Rough figures, taken from calculations and perturbed at random.

With approximate r2SCAN meta-GGA, the GB segregation free energy for palladium in platinum at 650 K is about 0.19 eV.
Going by approximate r2SCAN meta-GGA, the association energy (> 0 is attractive) for (Si_Al-V_Al)^0 from Si_Al^+ + V_Al^- for Si on Al's site next to a vacancy of Al in theta-Al2O3 (C2/m) (remark: the host may rearrange around Si_Al–v_Al(0)) should be 0.13 eV.
With the approximate r2SCAN+rVV10 with HSE06 band edges functional, the conduction band offset ΔEc (positive if lower in CdPSe3) for phosphorene on CdPSe3 works out to about -0.3 eV.
For thallium substituted for germanium or silicon at the interface of Ge grown on Si(110) (1.59×10¹⁴ cm⁻²), the partition energy ΔE_part (in Ge relative to in Si) expected from approximate HSE06 hybrid DFT is about -0.38 eV.
